Estimates for ideal, clean interfaces

Task: estimate the ML-predicted r2SCAN+rVV10 result for K2S3(110) with an YAg(100) overlayer (remark: this method failed a lab check: work of separation).
Answer: work of separation (WoS) 3.58 J/m²

Task: estimate the ML-predicted r2SCAN+rVV10 result for Lu2O3(100) with a Ba4As2O(001) overlayer.
Answer: work of separation (WoS) 1.53 J/m²

Task: estimate the ML-predicted r2SCAN+rVV10 result for Pm-3n Mo3Ge(100) on P3121 GeO2(10-11) (remark: this method failed a lab check: work of separation).
Answer: work of separation (WoS) 2.67 J/m²

Q: What does ML-predicted r2SCAN+rVV10 give for RbDyO2(10-14) with a Ho(10-10) overlayer (remark: this method failed a lab check: work of separation)?
A: The work of separation (WoS) is 1.52 J/m².

Q: What does ML-predicted r2SCAN+rVV10 give for AlN(11-20) with an YbHg(110) overlayer (remark: this method failed a lab check: work of separation)?
A: The work of separation (WoS) is 1.41 J/m².

Task: estimate the ML-predicted r2SCAN+rVV10 result for AlSb(110) with a LaN(100) overlayer.
Answer: work of separation (WoS) 0.99 J/m²

Task: estimate the ML-predicted r2SCAN+rVV10 result for an Os(0001) coating on Ta2Si(101) (remark: this method has passed no lab check, and failed one on pairs that react).
Answer: interfacial cleavage energy 5.42 J/m²

Task: estimate the ML-predicted r2SCAN+rVV10 result for Sn(101) with a Ti5Si3(0001) overlayer.
Answer: work of separation (WoS) 2.54 J/m²

Q: What does ML-predicted r2SCAN+rVV10 give for Ag2BaGeS4(001) with an Ag3PS4(100) overlayer?
A: The work of separation (WoS) is 0.66 J/m².

Q: What does ML-predicted r2SCAN+rVV10 give for CdBr2(0001) with an InS(010) overlayer?
A: The work of separation (WoS) is 0.19 J/m².

Q: What does ML-predicted r2SCAN+rVV10 give for Be2C(111) with a SmRh(111) overlayer (remark: this method failed a lab check: work of separation)?
A: The work of separation (WoS) is 2.19 J/m².

Q: What does ML-predicted r2SCAN+rVV10 give for NiSb2(101) with a FePt(101) overlayer?
A: The work of separation (WoS) is 2.06 J/m².